1. monoclinic Bi3GaTe6 (space group P2_1/c, No. 14): ML-r²SCAN+rVV10 shear modulus 11.5 GPa
2. orthorhombic Gd2Hg3InGa4 (space group Cmc2_1, No. 36): ML-r2SCAN shear modulus 28.3 GPa
3. monoclinic hafnium vanadate (space group C2/c, No. 15): ML-r2SCAN shear modulus 39.1 GPa
4. trigonal Cu5InO4 (space group P-3m1, No. 164): ML-r2SCAN shear modulus 15.2 GPa
5. Ba4NbAs4 (space group P42/nmc): ML-r²SCAN+rVV10 shear modulus 16.5 GPa
6. tetragonal HoAl2Si2 (space group I4/m, No. 87): ML-r2SCAN shear modulus 44.6 GPa
7. cubic Al4CO3 (space group Pm-3m, No. 221): ML-r2SCAN shear modulus 117 GPa
8. tetragonal ZrRhPtMg (space group I-4m2, No. 119): ML-r2SCAN shear modulus 68 GPa